Surrogate-model predictions

formula, symmetry, system, functional, remark, result
β-Ga2O3, C2/m, Ca on Ga's site next to interstitial Mn, ML-estimated HSE06, -, "E_bind (Ca_Ga^{-} + Mn_i^{0} ⇌ (Ca_Ga-Mn_i)^{-}, positive means attraction) 0.23 eV"
corundum Al2O3, "R-3c, no. 167", "diffusion of O-site P via O vacancies, singly negative", surrogate r²SCAN, -, migration barrier 4.85 eV
h-BN, "P63/mmc, no. 194", N_B-V_N, ML-predicted HSE06, shallow levels aren't counted, acceptor ionization energy (−/0) 3.97 eV
α-quartz SiO2, P3221, Ge on Si's site next to Te on O's site, estimated HSE06, -, "E_bind (Ge_Si^{-} + Te_O^{-} ⇌ (Ge_Si-Te_O)^{2-}, positive means attraction) 1.33 eV"
InGaZnO4, "P2/m, no. 10", "Be_Zn-Na_Zn, an ordered alloy", ML-estimated HSE06, -, "E_bind (Be_Zn^{+} + Na_Zn^{0} ⇌ (Be_Zn-Na_Zn)^{+}, positive means attraction) 0.59 eV"
SnO2, P42/mnm, "Br migration by the interstitial mechanism, rutile, charge +1", ML-estimated r²SCAN, -, migration barrier 0.54 eV
2H-AlN, -, Ga_N-Ga_N, ML-predicted HSE06, -, "E_bind (Ga_N^{+} + Ga_N^{2+} ⇌ (Ga_N-Ga_N)^{3+}, positive means attraction) 1.07 eV"
anatase TiO2, I41/amd, Si on O's site next to Y on Ti's site, surrogate HSE06, shallow levels aren't counted, (3+/5+) thermodynamic transition level above the valence band edge 2.45 eV
ferroelectric orthorhombic HfO2, -, K_Hf-V_O, ML-predicted HSE06, -, "E_bind (K_Hf^{3-} + V_O^{0} ⇌ (K_Hf-V_O)^{3-}, positive means attraction) 0.7 eV"
diamond cubic Si, -, complex formed by substitutional S and a vanadium interstitial, estimated HSE06, -, "E_bind (E_F at the CBM, positive means attraction) 1.65 eV"
wurtzite GaN, P63mc, Ta on Ga's site next to interstitial Mn, ML-HSE06, shallow levels aren't counted, (0/+) thermodynamic transition level above the valence band edge 2.87 eV
ZnTe, F-43m, "Fe migration by the interstitial mechanism, zinc-blende, charge 0", ML-r²SCAN, -, migration barrier 0.53 eV